These calculated values have been blurred a little, so none is exact.

As for B incorporated on Al or Ga sites at the AlAs/GaAs(001) heterojunction interface (1.56·10¹⁴ at./cm²), the energy at the Al site in bulk AlAs relative to the main interface site with approximate DFT (r2SCAN) comes out at about 0.19 eV.
Within approximate hybrid DFT (HSE06), the (-2/-1) double acceptor level above the valence band for a Ga-for-P substitution in zinc-blende indium monophosphide comes to about 1.51 eV.
If approximate DFT (r2SCAN) is used for a pair made of a Si-site vacancy and a Sc-for-Si substitution in 4H-carborundum (remark: Sc_Si–v_Si(-2) can rearrange into a lower defect; Sc_Si–v_Si(-3) can rearrange into a lower defect; Sc_Si–v_Si can rearrange into a lower defect), the resulting (-3/-2) triple acceptor level above the valence band is about 1.85 eV.
If you need the E(d = 3.56 Å) − E(nearest pair) for q = 0 (lowest found) for a pair made of a N-for-O substitution and a Hf-for-Al substitution in alpha-aluminum(III) oxide (R-3c, No. 167), approximate DFT (r2SCAN) gives about 0.3 eV.
The predicted (+1/+2) double donor level above the valence band for a pair made of a S-for-O substitution and a Hf-for-Si substitution in alpha-quartz silicon(IV) oxide (P3221, No. 154) (remark: the host may rearrange around Hf_Si–S_O(+2)), using approximate DFT (r2SCAN), is 0.32 eV.
Turning to P on Si's site next to a vacancy of Si in β-Si3N4 (P63/m) (remark: the host may rearrange around P_Si–v_Si(+1); the host may rearrange around P_Si–v_Si(0); P_Si–v_Si can rearrange into a lower defect), the approximate DFT (r2SCAN) (0/+1) donor level above the valence band amounts to -0.4 eV.
Evaluating the segregation energy E_seg from the bulk for the Si/amorphous Ti0.50Si0.50 interface (sample 13) with S in place of Si at site 2 of layer 1 (neighboring atoms: 2 Ti and 3 Si) with approximate r²SCAN (Ansatz, on VASP's structure, k points: 4) gives -1.78 eV.
The predicted three-dimensional diffusion barrier (upper limit) for interstitial Ta (Ta_i) diffusion in monoclinic zirconium(IV) oxide (P21/c, No. 14, 5+ charge state) (remark: The lowest form's or the saddle's largest moves, in the smaller cell and then in HSE06, add up to over 0.8 Å, so HSE06's value is less sure), using approximate DFT (r2SCAN), is 2.3 eV.
With the approximate DFT (r2SCAN) functional, the segregation energy per defect for a (31-40) GB in Ru with O inserted in interstice 1 works out to -2.1 eV.
Entry for diffusion of the B_C-V_C complex in diamond-cubic carbon (Fd-3m, No. 227, 2- charge state, unpaired electrons: 1): approximate hybrid DFT (HSE06) highest TS energy among impurity hops = about 1.1 eV.
Applied to a vacancy of O next to a vacancy of O in rutile GeO2 (P42/mnm), approximate hybrid DFT (HSE06) gives the binding energy Eb (neutral pair from neutral constituents, positive = bound) as about 1.3 eV.
The short answer is that the approximate hybrid DFT (HSE06) (+1/+2) double donor level above the valence band for a pair made of a Ti-for-Al substitution and a La-for-Al substitution in α-aluminum(III) oxide is about 0.2 eV.
We report the approximate hybrid DFT (HSE06) binding energy Eb (neutral pair from neutral constituents, positive = bound) for a pair made of a Si-for-Al substitution and a N-for-O substitution in theta-aluminum(III) oxide as 4.7 eV.
[approximate r²SCAN (VASP, relaxed, force limit: 0.01)] The electron injection barrier shift for Sn for Si in the film (site 3, with 5 Ti and 2 Si as neighbours) at a contact of amorphous Ti0.50Si0.50 on Si, sample 23 is about -0.15 eV.
Approximate DFT (r2SCAN) (-3/-1) transition level above the valence band for a pair made of the N interstitial and a Si-for-Hf substitution in monoclinic hafnium(IV) oxide (P21/c, No. 14) (remark: the host may rearrange around Si_Hf–N_i(-3)): about 2.45 eV.
For C on O's site next to Ge on Ga's site in β-Ga2O3 (C2/m) (remark: C_O–Ge_Ga(+5) may not be converged; the host may rearrange around C_O–Ge_Ga(+5)), the binding energy Eb ((C_O–Ge_Ga)^••••• formed from C_O^•••• + Ge_Ga^•, positive = bound) at the approximate PBE0 level of theory is -1.6 eV.
